Estimates, from a fitted model

ML-estimated thermal conductivity [W/(cm K)]:
SbBi3O3 = 0.037
Cd2Ge0.93Si0.07 = 0.045
EuAsIrO = 0.044
Tl4Cr5Ga3Se14 = 0.009
Ba3FeSn2As6 = 0.009
YbBiS3 = 0.010
Ca0.66Sr0.34F2 [Fm-3m] = 0.041
BeAl3Ag3Se7 = 0.0060
LiBiOBr2 = 0.0071
CsSmW2O8 = 0.022
CuHfSnSe4 = 0.010
Lu4MnO17Ti5 = 0.022
TbFeSe3O12 = 0.026
InCu0.45Ag0.5Te1.24S0.76 = 0.010
Mg2Si0.9Ge0.1 = 0.047
CsDy(MoO4)2 = 0.022
Hg0.1Cd0.9F2 [Fm-3m] = 0.025
CaZnSiO4 = 0.026
Cu3S2Br2O6 = 0.011
Se2I2O3F4 = 0.009
Ge0.48Sn0.52 = 0.16
GaKTe2 = 0.013
Fe0.01Yb0.99VS4 = 0.019
SrZn2Fe3Sb2P3 = 0.019
Rb3Ag3TeSe4 = 0.0038
Al0.4Ga0.6As = 0.13
CaSnP2 = 0.045
Eu2GdCrGe4Sb7 = 0.020
Ti0.94Hf0.06B1.97 = 1.0
AgAsO2 = 0.012
Mg4Mn2N5 = 0.065
WPdSb = 0.09